None of the values below was calculated or measured; each is a machine-learned estimate of what the named method would yield. Some random noise has been added.

The binding energy for neutral defects (energy released on pairing) that surrogate HSE06 assigns to a Mn interstitial neighboring W-site Co (Mn_i–Co_W) in 2H-WS2 (P63/mmc) is 2.0 eV.
With exchange and correlation described by surrogate r2SCAN, the segregation energy per dopant atom for an interface between PdGe and Si(111) containing a single S interstitial (remark: an idealized interface) is -2.8 eV.
In the case of Pt incorporated on the Be sublattice neighboring Nb incorporated on the Be sublattice in wurtzite BeO, the binding energy of the complex for neutral defects (positive = bound) from surrogate HSE06 is 3.1 eV.
For C on Ti's site next to interstitial N in rutile TiO2 (P42/mnm), surrogate HSE06 gives the binding energy (positive if they attract) (between neutral defects) as 1.3 eV.
According to surrogate HSE06, the binding energy (neutral defects, energy released on pairing) for Cl on Ge's site next to interstitial B in diamond-cubic Ge (Fd-3m) equals 3.4 eV.
The predicted dopant segregation energy for the a-Ga2O3/Si3Ge(001) heterointerface hosting the Nb_i defect (remark: an idealized interface; a learned potential made the glass), using surrogate r2SCAN, is -1.8 eV.
As for an interface holding C impurities at 2.5e14 cm⁻² between Sn(100) and fluorite-type CoSi2(110) (remark: not checked against measurements), the relaxed work of separation (impurity left on the energetically preferred surface) with surrogate r2SCAN comes out at 1.5 J/m².
For the Naᵢ-Ca(Zn) associate in InGaZnO₄ (indium gallium zinc oxide) (P2/m, monoclinic, chemically ordered alloy), the surrogate HSE06 binding energy of the complex (neutral pair from neutral constituents, positive means attraction) is 0.3 eV.
For Mn at an interstitial site held at the vacancy-dopant cluster B3V in diamond-cubic germanium (#227), the trap binding energy (last interstitial only, all species neutral, positive if trapped) at the surrogate HSE06 level of theory is about 3.61 eV.
Evaluating the binding energy (positive if they attract) (between neutral defects) for the (As(Ge)–Feᵢ) defect complex in zinc blende Si₀.₅Ge₀.₅ (F4̄3m, alloy with ordered site occupancy) with surrogate HSE06 gives 0.42 eV.
We consider an interface holding B at 1/3 monolayer coverage between Al3Sc(111) and molybdenum disilicide-type WSi2(001) (remark: not checked against measurements), for which the surrogate r2SCAN relaxed separation energy per unit area is about 2.0 J/m².
With the surrogate HSE06 functional, the pair binding energy (> 0 is attractive) for neutral pair from neutral constituents for S_{As}–P_{As} in zinc-blende BAs works out to 0.7 eV.
For reference, the surrogate r²SCAN+rVV10 relaxed film-substrate work of separation for Pd(111) on rutile-type RuO2(110) with 8.9e14 atoms/cm² of Cl where the two meet (remark: this method has passed no lab check, and failed one on pairs that react) is 0.9 J/m².
This section concerns the F interstitial at the interface that SiGe(100) forms with YRh2 (remark: an idealized interface), whose interfacial segregation energy in surrogate r2SCAN is about -2.1 eV.
Based on surrogate HSE06, the binding energy (positive if they attract) (between neutral defects) for a complex of interstitial Cl and interstitial Au in cadmium telluride (CdTe) is estimated at 1.09 eV.
